| Crystal | Symmetry | Case | Method | Result |
|---|---|---|---|---|
| radium zinc manganese fluoride RaZnMnF6 | P312, No. 149 | evaluated at temperature T = 300 K | ML-r2SCAN+U | upper cut-off frequency enclosing 90% of the integrated spectral thermal conductivity κ(ω) 123 cm⁻¹ |
| CoV2W intermetallic | Fm-3m, No. 225 | - | ML-r2SCAN | abs. cross section per particle volume (small sphere in water, 400–700 nm) 8.60 μm²/μm³ |
| mercury cadmium selenide HgCd2Se3 | Cc, No. 9 | - | ML-r2SCAN+rVV10 | SOC-corrected cohesive energy 2.45 eV/atom |
| Li3MgSc4Al16 | F-43m | - | ML-r2SCAN | interband part of Im ε(ω) at a photon energy of 1 eV 42.1 |
| C2/m BiSe2(100)/C2/c Ta2O5(100) stack | - | - | ML-r2SCAN+rVV10 | potential step due to the interface dipole -0.03 eV |
| neodymium aluminum silicide Nd3AlSi | Pm-3m, No. 221 | - | ML-r2SCAN | interband part of Im ε(ω) at a photon energy of 1.5 eV 24.1 |
| ordered Cs0.5Na0.5CdP | P-3m1, No. 164 | - | ML-r2SCAN+rVV10 | hole DOS effective mass 1.21 m_e |
| AlSiAs3 | Pnma, No. 62 | - | ML-r2SCAN | ΔE to next CB 0.14 eV |